# Neural-network predictions for real and hypothetical materials (not calculations)

Compound	Functional	Remark	Work of separation [J/m²]
P6/mmm TaB2(0001) on Fm-3m HfN(100), fit 2	ML-r²SCAN+rVV10	this method failed a lab check	3.6
bcc Nb (110)/marcasite-type NiSb<sub>2</sub> (101)	ML-r²SCAN+rVV10	this method failed a lab check	2.9
orthorhombic Ca<sub>2</sub>Ge (001)/tetragonal VNi<sub>3</sub> (001), coincidence cell 2	ML-r²SCAN+rVV10	this method failed a lab check	2.5
I-42d AgGaSe2(101) on R-3m MgB9N(0001)	ML-r²SCAN+rVV10	this method failed a lab check	1.5
orthorhombic CoB (110)/rhombohedral B<sub>6</sub>P (01-12)	ML-r²SCAN+rVV10	this method failed a lab check	3.7
cubic ZnGa<sub>2</sub>O<sub>4</sub> (100)/orthorhombic In<sub>4</sub>Se<sub>3</sub> (010)	ML-r²SCAN+rVV10	this method failed a lab check	0.9
orthorhombic Cu<sub>3</sub>Ge (001)/perovskite LaLuO<sub>3</sub> (100), coincidence cell 3	ML-r²SCAN+rVV10	this method failed a lab check	1.2
orthorhombic Y<sub>3</sub>TaO<sub>7</sub> (010)/cuprite Cu<sub>2</sub>O (110)	ML-r²SCAN+rVV10	this method failed a lab check	1.5
orthorhombic Sr<sub>2</sub>Si (010)/monoclinic Ga<sub>4</sub>GeO<sub>8</sub> (20-1)	ML-r²SCAN+rVV10	this method failed a lab check	1.6
orthorhombic Cu<sub>3</sub>Sn (001)/cubic TiRu (100)	ML-r²SCAN+rVV10	this method failed a lab check	3.6
trigonal BaMg<sub>2</sub>P<sub>2</sub> (0001)/rhombohedral BaTiO<sub>3</sub> (11-20)	ML-r²SCAN+rVV10	this method failed a lab check	1.0
P-3m1 Co2AlSi2(01-11) on Pmc21 ScAlN2(110) [wurtzite (10-10)]	ML-r²SCAN+rVV10	this method failed a lab check	2.3
P63/mmc Lu(10-10) on Fm-3m Cs2TeCl6(110)	ML-r²SCAN+rVV10	this method failed a lab check	2.2
tetragonal PrSF (001)/tetragonal InGaP<sub>2</sub> (001) [zincblende (100)]	ML-r²SCAN+rVV10	this method failed a lab check	0.9
orthorhombic Ta<sub>3</sub>N<sub>5</sub> (110)/cubic MgAl<sub>2</sub>O<sub>4</sub> (110)	ML-r²SCAN+rVV10	this method failed a lab check	1.8
Pm-3m SrTl(111) on Pbcn CaB2O4(101)	ML-r²SCAN+rVV10	this method failed a lab check	0.7
Im-3m Na(110) on Cmcm TiSi2(010)	ML-r²SCAN+rVV10	this method failed a lab check	1.4
orthorhombic Li<sub>2</sub>PdO<sub>2</sub> (001)/cubic InSb (110)	ML-r²SCAN+rVV10	this method failed a lab check	0.4
TiSi<sub>2</sub> (010) [Cmcm]/cubic SrTiO<sub>3</sub> (100), coincidence cell 3	ML-r²SCAN+rVV10	this method failed a lab check	2.1
orthorhombic GeSe (100)/hexagonal CaAgAs (10-10)	ML-r²SCAN+rVV10	this method failed a lab check	0.9
monoclinic TaAs<sub>2</sub> (100)/fcc Co (100), coincidence cell 4	ML-r²SCAN+rVV10	this method failed a lab check	3.1
fcc Al (110)/hexagonal Ru (0001)	ML-r²SCAN+rVV10	this method failed a lab check	4.4
rhombohedral BiAlO<sub>3</sub> (11-20)/pyrite-type RuSe<sub>2</sub> (100)	ML-r²SCAN+rVV10	this method failed a lab check	1.2
C49 ZrSi<sub>2</sub> (001)/hexagonal In<sub>2</sub>Se<sub>3</sub> (10-10)	ML-r²SCAN+rVV10	this method failed a lab check	1.0
I4/mcm CuAl2(211) on Cmcm Fe3Al2Si4(010)	ML-r²SCAN+rVV10	this method failed a lab check	2.9
fcc Pt (111)/AlB2-type ThNi<sub>2</sub> (10-10)	ML-r²SCAN+rVV10	this method failed a lab check	5.0
tetragonal Ti<sub>4</sub>O<sub>5</sub> (101)/tetragonal ZrO<sub>2</sub> (100)	ML-r²SCAN+rVV10	this method failed a lab check	2.6
orthorhombic Ca<sub>3</sub>GeO (110)/rhombohedral PdCoO<sub>2</sub> (0001)	ML-r²SCAN+rVV10	this method failed a lab check	3.8
P63mc MoN(11-20) on Pnma NiSi(111)	ML-r²SCAN+rVV10	this method failed a lab check	3.5
I-4 ZnGa2Se4(100) on Pca21 ZrO2(100)	ML-r²SCAN+rVV10	this method failed a lab check	0.4
pyrochlore La<sub>2</sub>Zr<sub>2</sub>O<sub>7</sub> (110)/monoclinic Ir<sub>4</sub>Si<sub>5</sub> (001)	ML-r²SCAN+rVV10	this method failed a lab check	1.5
P63/mmc Sr(10-11) on Fddd Ag2SO4(001)	ML-r²SCAN+rVV10	this method failed a lab check	2.6